Properties predicted by machine learning for materials that may not exist (not simulated directly).

Calculations on amorphous W39Bi30Zr26Ga5 oxide with ML-r2SCAN+rVV10 (remark: a learned potential made the glass) yield a dens. of 6.52 g/cm3. With ML-r2SCAN+rVV10, we obtain for 71HfO2–22.6Al2O3–6.5Ta2O5 glass (mol%) (remark: a learned potential made the glass) a dens. of 7.63 g/cm3. Calculations on 57.9ZnO–36.8SnO2–5.3Ga2O3 glass (mol%) with ML-r2SCAN+rVV10 (remark: a learned potential made the glass) yield a dens. of 6.06 g/cm3. With ML-DFT (r2SCAN), we obtain for non-crystalline Co73B15Hf12 (remark: a learned potential made the glass) a dens. of 9.84 g/cm3. With ML-r2SCAN+rVV10, we obtain for Al0.57Hf0.43O0.858N0.572 glass (remark: a learned potential made the glass) a dens. of 6.57 g/cm3. With ML-r2SCAN+rVV10, we obtain for As39Ag6Se55 glass (remark: a learned potential made the glass) a dens. of 4.78 g/cm3. With ML-r2SCAN+rVV10, we obtain for Si0.51Ca0.3Al0.19O0.357N0.832 glass (remark: a learned potential made the glass) a dens. of 2.97 g/cm3. With ML-r2SCAN+rVV10, we obtain for 73.5SiO2–24.5SnO2–2Al2O3 glass (mol%) (remark: a learned potential made the glass) a dens. of 3.14 g/cm3. Calculations on amorphous Sn62In22Ge16 oxide with ML-r2SCAN+rVV10 (remark: a learned potential made the glass) yield a dens. of 6.34 g/cm3. With ML-r2SCAN+rVV10, we obtain for 78.8SiO2–21.2Ta2O5 glass (mol%) (remark: a learned potential made the glass) a dens. of 4.12 g/cm3. With ML-r2SCAN+rVV10, we obtain for 89.5HfO2–8.8Y2O3–1.7La2O3 glass (mol%) (remark: a learned potential made the glass) a dens. of 8.75 g/cm3. With ML-r2SCAN+rVV10, we obtain for 70.1SiO2–15.6B2O3–7.8Li2O–6.5La2O3 glass (mol%) (remark: a learned potential made the glass) a dens. of 2.72 g/cm3. With ML-r2SCAN+rVV10, we obtain for 59B2O3–33Sc2O3–8Nb2O5 glass (mol%) (remark: a learned potential made the glass) a dens. of 2.96 g/cm3. Calculations on 83SnO2–17HfO2 glass (mol%) with ML-r2SCAN+rVV10 (remark: a learned potential made the glass) yield a dens. of 7.05 g/cm3. Calculations on Si0.59Al0.25La0.16O1.072N0.482 glass with ML-r2SCAN+rVV10 (remark: a learned potential made the glass) yield a dens. of 3.54 g/cm3. With ML-r2SCAN+rVV10, we obtain for As21Si25Te54 glass (remark: a learned potential made the glass) a dens. of 4.59 g/cm3.